Predictions of a model fitted to DFT for known or invented materials (not first-principles results).

[ML-r²SCAN] Ni₃MgP₂ (P6₄22, #181), one magnesium and one nickel atom with their lattice sites swapped, charge: 0: formation energy of a pair of neighbouring anti-site defects = 1.9 eV
[ML-HSE] WLu₂O₆ (P2₁2₁2₁, #19), Nb replacing W (remark: further charges may be stable): transition level ε(0/−1) measured from the VBM = 1.1 eV
[an ML model of the study of adsorption in HSE06 (starting from r2SCAN's structures)] TlPt₂C (P6₃/mmc, #194), (0001) surface plane: E_ads(H) from HSE06 = -0.4 eV
[ML-r2SCAN+rVV10 with HSE06 band edges] Pt(100) on a Gd₂O₃(110) substrate (remark: this method failed a lab check; 4f levels left out): n-type Schottky barrier height = 2.6 eV
[an ML model of a dielectric-dependent hybrid + SOC] interface of LaₓBi₁₋ₓAlO₃ (x = 0.5) with NaSbO₃, pseudomorphic on SrTiO₃(001) (remark: this method failed a lab check): hole barrier from La₀.₅Bi₀.₅AlO₃ into NaSbO₃ = 0.9 eV
[ML-HSE06 with spin-orbit coupling where it matters, averaged at 300 K, over all directions] Sn₂Pb₃SrSe₆ (C2/m, #12): avg. m_h* at the HSE06 level = 0.17 m_0
[ML-r²SCAN] Rb12Li2Pd3F20 (P21): formation energy per atom = -2.6 eV per atom
[ML-G0W0 with spin-orbit coupling] CaZnSnSe4 (P-1): predicted VBM–CBM gap = 2.5 eV
[ML-r²SCAN] PtIrSr (Imma, #74): bare plasma frequency ω_pl = 4.1 eV
[an ML model of a learned potential] amorphous gallium-germanium-tellurium-selenium (16 at.% Ga, 13 at.% Ge, 14 at.% Te and 57 at.% Se): density = 4.5 g/cm^3
[ML-r²SCAN] PtNiCoNb (Pmmm, #47), one platinum and one cobalt atom with their lattice sites swapped, charge: 0: formation energy of a pair of neighbouring anti-site defects = 0.2 eV
[ML-HSE06 + SOC] interface of InₓGa₁₋ₓP (x = 0.5) with Al₀.₆₂₅Ga₀.₃₇₅As₀.₆₂₅Sb₀.₃₇₅, pseudomorphic on In₀.₁₂₅Ga₀.₈₇₅As(001) (remark: this method failed a lab check): hole barrier from In₀.₅Ga₀.₅P into Al₀.₆₂₅Ga₀.₃₇₅As₀.₆₂₅Sb₀.₃₇₅ = -0.7 eV